{"compound": "GeAs2", "space_group": "No. 113", "system": "(0 0 1) surface", "method": "an ML model of the study of adsorption in HSE06 (starting from r²SCAN+rVV10's structures)", "hybrid-DFT (HSE06) adsorption energy for *S [eV]": 0.95}
{"compound": "Ti-Co compound Ti2Co", "space_group": "No. 140", "system": "(2 1 1) surface", "method": "ML-BEEF-vdW, on RPBE's structures", "BEEF-vdW hydrogen adsorption energy E_ads [eV]": -0.92}
{"compound": "titanium rhenium silicide (TiReSi)", "space_group": "No. 62", "system": "(2 1 0) surface", "method": "ML-RPBE", "ΔE_OH* (RPBE) [eV]": -1.03}
{"compound": "Cs-Rb-Mg-Ag compound Cs4Rb4Mg13Ag13", "space_group": "No. 2", "system": "(0 0 1) surface", "method": "ML-r2SCAN meta-GGA", "ΔE_ads(NH3) at the r²SCAN level [eV]": -0.52}
{"compound": "barium palladium germanide (BaPdGe)", "space_group": "No. 62", "system": "(1 0 1) surface", "method": "ML-r2SCAN meta-GGA", "ΔE_ads(CH3) at the r²SCAN level [eV]": 0.49}
{"compound": "scandium manganese germanide (Sc2MnGe2)", "space_group": "No. 133", "system": "(0 0 1) surface", "method": "an ML model of the study of adsorption in HSE06+D4 (starting from r²SCAN's structures)", "energy change on hydrogen adsorption using the HSE06 hybrid functional with Grimme's D4 dispersion [eV]": -0.67}
{"compound": "zirconium ruthenium germanide (ZrRuGe2)", "space_group": "No. 55", "system": "(0 1 0) surface", "method": "ML-RPBE", "ΔE_H (RPBE) [eV]": -0.31}
{"compound": "Nb8ScGe7As8", "space_group": "No. 25", "system": "(0 0 1) surface", "method": "ML-r2SCAN meta-GGA", "energy of hydrogen adsorption with the regularized-restored SCAN (r²SCAN) functional [eV]": -0.12}
{"compound": "hafnium gold carbide (Hf2Au2C)", "space_group": "No. 166", "system": "(0001) surface", "method": "ML-RPBE", "ΔE_H (RPBE) [eV]": 0.47}
{"compound": "potassium manganese selenide (KMn2Se3)", "space_group": "No. 164", "system": "(0001) surface", "method": "an ML model of the study of adsorption in HSE06+D4 (starting from r²SCAN's structures)", "energy change on hydrogen adsorption using the HSE06 hybrid functional with Grimme's D4 dispersion [eV]": 0.30}
{"compound": "MoTaC2", "space_group": "Amm2", "system": "(011) surface", "method": "ML-RPBE", "ΔE_OH* (RPBE) [eV]": -1.02}
{"compound": "Rh-Zn-Al compound Rh3ZnAl2", "space_group": "No. 164", "system": "(01-11) surface", "method": "ML-r2SCAN meta-GGA", "energy of hydrogen adsorption with the regularized-restored SCAN (r²SCAN) functional [eV]": -0.50}